Approximate values: calculated results with some random noise added.

Note on a 4H-SiC channel with an a-Nb₀.₈Si₀.₂O₁.₇₅N₀.₄₄ dielectric (remark: a learned potential made the glass; this method failed a lab check: barrier for electrons): conduction-band offset ΔEc (barrier for electrons) with approximate r2SCAN with hybrid band edges is about -0.34 eV.
For the ideal work of separation (unrelaxed) of the 1L-GaTe/Au(111) interface, approximate r2SCAN+rVV10 yields 0.44 J/m^2.
The table lists the approximate HSE06 with spin–orbit coupling valence band step from the second layer to the first layer for GaN/In0.125Al0.25Ga0.625N on GaN(0001) (remark: this method failed a lab check: barrier for holes) as about 0.15 eV.
Q: What is the approximate DFT-HSE06 highest transition state energy for dopant hopping for the In–vacancy pair moving on the Zn sublattice in zinc-blende ZnTe (-1 charge state)? A: about 0.99 eV.
Our approximate DFT-r2SCAN estimate of the interface segregation energy with respect to a bulk-like site in Si₀.₅Ge₀.₅ for Si₀.₅Ge₀.₅ on (001) Si with Se substitution for either Ge or Si at the interface (0.84×10¹⁴ per cm²) (remark: the alloy is an ordered stand-in) is about -0.01 eV.
Based on approximate DFT-HSE06, the binding energy Eb (neutral defects, energy released on pairing) for the S–Ti complex (S_C–Ti_Si) in 4H-SiC is estimated at about 1.96 eV.
For the Qd for the Cr–vacancy pair moving on the Ta sublattice in bcc Ta, the approximate DFT-r2SCAN value is about 3.80 eV.
Approximate PBE0 puts the metastable (0/-1) level relative to the valence band maximum for a Sn-on-Al substitution (Sn_Al) in wurtzite AlN at 4.95 eV.
For a system consisting of Si₀.₅Ge₀.₅ on (001) Si with P substitution for either Ge or Si at the interface (1.69×10¹⁴ per cm²) (remark: the alloy is an ordered stand-in), the approximate DFT-r2SCAN interfacial segregation energy (Si bulk reference) is -0.03 eV.
For Al on AlGaSb2(110) (remark: this method failed a lab check: a barrier's change between two contacts on one III–V crystal; this method failed a lab check: a barrier's change between two nitrides or other such compounds on Si or Ge), the electron Schottky barrier at the approximate r2SCAN with HSE06 band edges level of theory is about 1.0 eV.
